{"formula": "RbLuS₂", "sg": "#166", "xc": "ML-r²SCAN+rVV10", "estimated energy gap [eV]": 2.63}